ML-PBEsol gives MgZr8 (061) (space group Cmcm) a surface energy γ of 1.73 J/m².